Estimates for ideal, clean interfaces

Within ML-estimated r2SCAN+rVV10, Sr(001) bonded to β-silicon nitride-type Si3N4(10−10) (remark: this method failed its lab check) is found to have an ideal work of separation of 1.38 J m⁻².

a film of HoRh(100) on GaP(100) was studied in ML-estimated r2SCAN+rVV10 (remark: this method failed a lab check: work of separation), where its ideal work of separation equals 3.53 J m⁻².

a film of ScSi(010) on Ba2HfS4(110) was studied in ML-estimated r2SCAN+rVV10 (remark: this method failed a lab check: work of separation), where its ideal work of separation equals 1.07 J m⁻².

a film of ZrSiS(001) on PtGe(001) was studied in ML-estimated r2SCAN+rVV10, where its ideal work of separation equals 0.84 J m⁻².

a film of TiSi2(021) [Cmcm] on HgF2(111) was studied in ML-estimated r2SCAN+rVV10 (remark: this method failed a lab check: work of separation), where its ideal work of separation equals 2.58 J m⁻².

Within ML-estimated r2SCAN+rVV10, Fm-3m Pt(110) on P-421m AgYTe2(001) (remark: this method failed a lab check: work of separation) is found to have an ideal work of separation of 2.3 J m⁻².

a film of hexagonal Co(0001) on Ti8C5(0001) was studied in ML-estimated r2SCAN+rVV10, where its ideal work of separation equals 4.91 J m⁻².

Pmmn Cu3Ge(100) on P4/mmm TaRu(101) was studied in ML-estimated r2SCAN+rVV10, where its ideal work of separation equals 3.66 J m⁻².

Fm-3m Pt(100) on P-3m1 Pr2O2S(0001) was studied in ML-estimated r2SCAN+rVV10 (remark: this method failed a lab check: work of separation), where its ideal work of separation equals 1.63 J m⁻².

a film of RuAs2(010) on SiO2(110) [I-42d] was studied in ML-estimated r2SCAN+rVV10, where its ideal work of separation equals 0.88 J m⁻².

P-3m1 PdTe2(0001) on P63/mmc InSe(0001) was studied in ML-estimated r2SCAN+rVV10 (remark: this method failed a lab check: work of separation), where its ideal work of separation equals 0.32 J m⁻².

a film of Cu3TaSe4(100) on BeSe(100) was studied in ML-estimated r2SCAN+rVV10, where its ideal work of separation equals 0.57 J m⁻².

Within ML-estimated r2SCAN+rVV10, a film of Ta(110) on ZrRu(100) is found to have an ideal work of separation of 5.4 J m⁻².

a film of Os(10-11) on GdScO3(110) was studied in ML-estimated r2SCAN+rVV10 (remark: this method failed a lab check: work of separation), where its ideal work of separation equals 1.91 J m⁻².

F-43m CdS(100) on I-42d CdGeAs2(100) was studied in ML-estimated r2SCAN+rVV10, where its ideal work of separation equals 1.5 J m⁻².

a film of Pt(110) on LaYO3(110) was studied in ML-estimated r2SCAN+rVV10 (remark: this method failed a lab check: work of separation), where its ideal work of separation equals 1.81 J m⁻².